Surrogate-model predictions

formula & method & remark & separation work [J/m^2] \\
\hline
B2 ErMg (100) on tetragonal MnIr (112) & estimated r²SCAN+rVV10 & - & 3.5 \\
cubic NiAl (110) on pyrite-type RuSe$_{2}$ (100) & estimated r²SCAN+rVV10 & this method failed a lab check: work of separation & 1.63 \\
tetragonal LaOCl (001) on orthorhombic CaZrO$_{3}$ (010) & estimated r²SCAN+rVV10 & - & 0.67 \\
orthorhombic Ti$_{6}$Ge$_{5}$ (011) on tetragonal Pr$_{2}$O$_{2}$Te (103) & estimated r²SCAN+rVV10 & this method failed a lab check: work of separation & 1.42 \\